Predictions of a model fitted to DFT (not simulated directly)

## IrZr3N in Cmcm, no. 63
ML-r2SCAN results
real part of the dielectric function at 633 nm: -1.2

## Ga10Sc2Ge in Fm-3m, no. 225
ML-r2SCAN results
real part of the dielectric function at 633 nm: -27.2

## Ga4Au3AgBa2 in P-4m2, no. 115
ML-r2SCAN results
real part of the dielectric function at 633 nm: -10.9

## Os3Co15In7Ti7 in R-3m, no. 166
ML-r2SCAN results
real part of the dielectric function at 633 nm: 13.4

## CaPtNb4 in P4/mmm, no. 123
ML-r2SCAN results
real part of the dielectric function at 633 nm: -4.5

## MnAuSr in Ibam, no. 72
ML-r2SCAN results
real part of the dielectric function at 633 nm: -3.3

## Ba2AuGe8 in P4/mmm
ML-r2SCAN results
real part of the dielectric function at 633 nm: -8.6

## AlIr3Ca2Ge4 in P-4m2, no. 115
ML-r2SCAN results
real part of the dielectric function at 633 nm: -7.9

## Ni5Fe6MgCaGe2 in P2, no. 3
ML-r2SCAN results
real part of the dielectric function at 633 nm: -3.9

## RhTa3Ge2 in P4/mmm, no. 123
ML-r2SCAN results
real part of the dielectric function at 633 nm: -0.6

## Sn8CoCa4 in Pmm2, no. 25
ML-r2SCAN results
real part of the dielectric function at 633 nm: -10.1

## RuMgSb in P-62m, no. 189
ML-r2SCAN results
real part of the dielectric function at 633 nm: 4.2

## InAuSc2 in Fm-3m, no. 225
ML-r2SCAN results
real part of the dielectric function at 633 nm: 4.1

## V2AgMgBa in Imm2, no. 44
ML-r2SCAN results
real part of the dielectric function at 633 nm: -0.4

## Sc5Ni9Ge7 in P-6
ML-r2SCAN results
real part of the dielectric function at 633 nm: 1.7

## Zn11PtMg in C2/m, no. 12
ML-r2SCAN results
real part of the dielectric function at 633 nm: -21.3

## Cu6Fe23 in P21/m
ML-r2SCAN results
real part of the dielectric function at 633 nm: -3.7

## Ta2Pd3Pt3 in Pmmm
ML-r2SCAN results
real part of the dielectric function at 633 nm: 16.1

## Y6Mo2Ge in Immm
ML-r2SCAN results
real part of the dielectric function at 633 nm: 1.8

## Y5TeS5 in C2/m, no. 12
ML-r²SCAN+rVV10 results
real part of the dielectric function at 633 nm: 0.2

## Sc2CuNi3Zr2 in P3m1, no. 156
ML-r2SCAN results
real part of the dielectric function at 633 nm: 3.6

## Mn9Rh3Se8 in Pm-3n
ML-r2SCAN results
real part of the dielectric function at 633 nm: 7.5

## NiMgSc2Ca in P4/mmm, no. 123
ML-r2SCAN results
real part of the dielectric function at 633 nm: -3.7

## SrY2MgCo in P4/mmm
ML-r2SCAN results
real part of the dielectric function at 633 nm: -2.3